Estimates, from a fitted model

ML-estimated enthalpy of formation from the elements [eV/atom]:
AsNF2, -1.10
CaH$_{8}$Si$_{2}$S$_{2}$N$_{2}$O$_{4}$ [P3$_{2}$21], -1.38
Ge$_{7}$I$_{3}$, -0.14
RbPS3 [R3m], -0.82
Tb$_{2}$Bi$_{2}$SiO$_{8}$, -2.72
Ba$_{2}$As$_{7}$Br, -0.82
SnTe$_{2}$, -0.21
Ru$_{2}$IrC, -0.01
O$_{2}$TiAl, -2.83
KSc(TeO$_{3}$)$_{2}$ [Pnma], -2.04
Fe$_{2}$AgSb, 0.07
LiTaMnO$_{4}$ [Cmcm], -2.72
V$_{0.92}$Sb$_{0.92}$O$_{3.8}$S$_{0.2}$, -1.97
DyMgOF3, -4.02
B$_{3}$Ca$_{4}$Hf$_{2}$HoS$_{14}$, -1.63
Mg$_{4}$OBr$_{6}$, -2.00
GaF$_{4}$, -2.45
Zn$_{0.95}$Be$_{0.05}$O, -1.85
S$_{2}$P$_{2}$O, -0.62
TbOF, -4.21
Co$_{2}$W, -0.02
InPd$_{5}$ [C2/m], -0.33
Gd5Ru4, -0.29
HNO$_{5}$S$_{2}$, -0.92
Cd$_{2}$Si, 0.02
Cs$_{3}$P$_{2}$Cl$_{9}$, -1.46
DyS$_{2}$, -1.96
NaCd, -0.09
Ce$_{3}$Ni$_{4}$, -0.39
B2La, -0.55
Cu$_{8}$GeO$_{6}$, -0.81
Rb$_{0.8}$Tl$_{0.2}$CuS, -0.75